Formula, Theory, Remark, W_sep [J m-2]
SrPd5(10-10)/WN(10-10) stack, ML-r²SCAN+rVV10, this method failed a lab check, 2.33
F-43m ScAuSn(110) on Fm-3m CaF2(111), ML-r²SCAN+rVV10, this method failed a lab check, 0.73
Hf2S(0001)/K2PdCl4(001) stack, ML-r²SCAN+rVV10, this method failed a lab check, 1.29
Ca5P3O12F(11-20)/AlGaN2(010) [wurtzite (10-10)] stack, ML-r²SCAN+rVV10, this method failed a lab check, 1.09
Nb3B4(001)/Co2Si(100) stack, ML-r²SCAN+rVV10, this method failed a lab check, 5.71
"AlP(110)/BaAl2O4(10-10) stack, fit 2", ML-r²SCAN+rVV10, this method failed a lab check, 1.58
"Ta2N(0001)/SmRh(110) stack, fit 2", ML-r²SCAN+rVV10, this method failed a lab check, 3.70
Ti(10-10)/MgSe(100) stack, ML-r²SCAN+rVV10, this method failed a lab check, 1.71